Rough figures, taken from calculations and perturbed at random

crystal & space group & case & theory & remark & result \\
\hline
monoclinic HfO2 & P21/c & Sc on Hf's site next to Ti on Hf's site & approximate HSE & the host may rearrange around Sc_Hf–Ti_Hf(+1) & transition level above valence band (+1/0) 0.66 eV \\
4H-carborundum & No. 186 & pair made of C on the Si site and a Si vacancy & approximate HSE & C_Si–v_Si can rearrange into a lower defect; v_Si can rearrange into a lower defect & binding energy (positive if they attract) (C_Si(0) + v_Si(0) → C_Si–v_Si(0)) 0.26 eV \\
MgO & Fm-3m & Na on Mg's site next to interstitial H & approximate HSE & - & binding energy (positive if they attract) (Na_Mg(-1) + H_i(+1) → Na_Mg–H_i(0)) 0.88 eV \\
alpha-quartz germanium(IV) oxide & No. 152 & pair made of Al substituting for Ge and an O vacancy & approximate HSE & - & binding energy (positive if they attract) (between neutral defects) 1.73 eV \\
zincblende aluminium arsenide & No. 216 & B interstitial migration, charge state +1 & approximate HSE & - & migration barrier (in all three dimensions) 1.02 eV \\
sapphire (aluminum(III) oxide) & - & pair made of Ge substituting for Al and Y substituting for Al & approximate HSE & Ge_Al–Y_Al(-3) may not be converged; some electrons of Ge_Al–Y_Al(-3) may be the host's own & transition level above valence band (-1/-3) 7.13 eV \\
diamond-cubic germanium & - & pair made of substitutional P and F in an interstitial position & approximate HSE & - & binding energy (positive if they attract) (between neutral defects) 0.69 eV \\
tetragonal tin(II) oxide & No. 129 & Pd interstitial migration, charge state 0 & approximate r²SCAN & - & migration barrier (within the (0 0 1) plane) 0.59 eV \\
wurtzite GaN & P63mc & Cd on Ga's site next to P on N's site & approximate HSE & Cd_Ga–P_N(+4) can rearrange into a lower defect; Cd_Ga–P_N(+4) may not be converged; Cd_Ga–P_N can rearrange into a lower defect & binding energy (positive if they attract) (Cd_Ga(+1) + P_N(+1) + 2 h⁺ → Cd_Ga–P_N(+4)) 2.79 eV \\
monoclinic zirconium(IV) oxide & - & pair made of Ga substituting for Zr and Hf substituting for Zr & approximate HSE & the host may rearrange around Ga_Zr–Hf_Zr(+1) & transition level below conduction band (+1/0) 4.52 eV \\
hexagonal lanthanum sesquioxide & No. 164 & pair made of a native O interstitial and a native O interstitial & approximate HSE & - & binding energy (positive if they attract) (O_i(-2) + O_i(-2) → O_i–O_i(-4)) 0.73 eV \\
zircon-type hafnium(IV) silicate & - & pair made of Al substituting for Si and Y substituting for Hf & approximate HSE & - & binding energy (positive if they attract) (Fermi level at mid-gap) -0.46 eV \\
zinc-blende InP & F-43m & Cd on In's site next to Zn on In's site & approximate HSE & - & binding energy (positive if they attract) (Cd_In(-1) + Zn_In(-1) → Cd_In–Zn_In(-2)) -0.5 eV \\
monoclinic gallium sesquioxide & - & pair made of Sn substituting for Ga and H in an interstitial position & approximate HSE & - & binding energy (positive if they attract) (between neutral defects) -0.03 eV \\
zincblende zinc monosulfide & No. 216 & Zn-vacancy-assisted migration of Zn-site In, charge state -1 & approximate HSE & - & migration barrier (in all three dimensions) 0.97 eV \\
wurtzite aluminium nitride & - & pair made of Ca substituting for Al and Mg substituting for Al & approximate HSE & - & transition level above valence band (0/-1) 0.82 eV \\
diamond-cubic carbon & No. 227 & C-vacancy-assisted migration of C-site Al, charge state -2, unpaired electrons: 1 & approximate HSE & The r2SCAN search in the smaller supercell gave a path whose top lies 0.2 eV above this path's highest saddle in that same cell & migration barrier (in all three dimensions) 7.15 eV \\
sphalerite-type cadmium(II) telluride & - & pair made of Ag substituting for Cd and a Te vacancy & approximate HSE & - & binding energy (positive if they attract) (Ag_Cd(-1) + v_Te(0) → Ag_Cd–v_Te(-1)) 0.78 eV \\
cubic diindium trioxide & - & pair made of F substituting for O and an In vacancy & approximate HSE & the host may rearrange around F_O–v_In(+1) & binding energy (positive if they attract) (F_O(+1) + v_In(0) → F_O–v_In(+1)) 1.2 eV \\
β-trisilicon tetranitride & No. 176 & pair made of Si on the N site and Ti substituting for Si & approximate HSE & - & binding energy (positive if they attract) (Si_N(+1) + Ti_Si(0) → Si_N–Ti_Si(+1)) 0.8 eV \\
zircon-type ZrSiO$_{4}$ & - & pair made of Al substituting for Si and an O vacancy & approximate HSE & - & binding energy (positive if they attract) (Al_Si(-1) + v_O(+2) → Al_Si–v_O(+1)) 1 eV \\
cubic yttrium sesquioxide & - & pair made of Hf substituting for Y and Hf substituting for Y & approximate HSE & - & transition level above valence band (+1/0) 5.03 eV \\
monoclinic hafnium zirconate (HfZrO$_{4}$) & No. 7 & pair made of Sr substituting for Hf and an O vacancy, an ordered alloy & approximate HSE & the host may rearrange around Sr_Hf–v_O(+2) & transition level above valence band (+2/0) 0.58 eV \\
zincblende zinc monoselenide & No. 216 & H interstitial migration, charge state +1 & approximate HSE & - & migration barrier (in all three dimensions) 0.23 eV \\
diamond cubic elemental silicon & No. 227 & pair made of substitutional Al and substitutional Bi & approximate HSE & - & binding energy (positive if they attract) (Al_Si(-1) + Bi_Si(+1) → Al_Si–Bi_Si(0)) 0.81 eV \\
bulk 2H-moly disulfide & No. 194 & F interstitial migration, charge state -1 & approximate HSE & r2SCAN's barrier changed by -0.11 eV from the smaller supercell to the larger, so it may not be converged in the cell's size & migration barrier (within the (0 0 1) plane) 1.2 eV \\
fluorite-type calcium difluoride & No. 225 & B interstitial migration, charge state -1, unpaired electrons: 2 & approximate r²SCAN & - & migration barrier (in all three dimensions) 1.38 eV \\
SrTiO3 & I4/mcm & Hf migration by the interstitial mechanism, tetragonal, charge +4 & approximate r²SCAN & - & migration barrier (in all three dimensions) 2.89 eV \\
alpha-quartz SiO2 & P3221 & Mg on Si's site next to a vacancy of O & approximate HSE & - & transition level above valence band (0/-1) 4.73 eV \\
B4 zinc monoxide & - & pair made of Mg substituting for Zn and a native Zn interstitial & approximate HSE & Mg_Zn–Zn_i(+2) has rearranged away from the named sites & binding energy (positive if they attract) (between neutral defects) 0.42 eV \\
cubic gallium monophosphide & - & pair made of O substituting for P and a Ga vacancy & approximate HSE & v_Ga can rearrange into a lower defect & binding energy (positive if they attract) (Fermi level at the conduction band's bottom) 0.73 eV \\
bcc molybdenum & No. 229 & Mo-vacancy-assisted migration of Mo-site Zn & approximate r²SCAN & - & migration barrier (in all three dimensions) 1.5 eV \\